SrSiO3 in C2/c, strontium-site nickel (Ni_Sr) by ML-r²SCAN with HSE06 band edges (remark: further charges may be stable) -> transition level ε(0/+1) measured from the VBM 1.01 eV
LiZnP in P4/nmm, lithium-site cobalt (Co_Li) by ML-r²SCAN with HSE06 band edges (remark: further charges may be stable) -> transition level ε(0/+1) measured from the VBM 0.66 eV
SrMo4O8(PO4)2 in I-42m, interstitial H by ML-HSE06 hybrid DFT (remark: further charges may be stable) -> transition level ε(0/+1) measured from the VBM 1.78 eV
ZnGaPN3 in P2_1/c, phosphorus antisite on the zinc site (P_Zn) by ML-DD-RSH-CAM (remark: further charges may be stable) -> transition level ε(0/+1) measured from the VBM 3.25 eV
Ag2MgGeO4 in I-4, germanium-site antimony (Sb_Ge) by ML-r²SCAN with HSE06 band edges (remark: further charges may be stable) -> transition level ε(0/+1) measured from the VBM 1.89 eV
In3Ga3Sb4As2 in P-4m2, Sn on In's site by ML-r²SCAN with HSE06 band edges (remark: further charges may be stable) -> transition level ε(0/+1) measured from the VBM 0.37 eV
Mg3ZnO4 in Cm, Cl on O's site by ML-r²SCAN with HSE06 band edges (remark: further charges may be stable) -> transition level ε(0/+1) measured from the VBM 4.21 eV
Ag4SiO4 in P4_2/n, silicon-site arsenic (As_Si) by ML-r²SCAN with HSE06 band edges (remark: further charges may be stable) -> transition level ε(0/+1) measured from the VBM 1.62 eV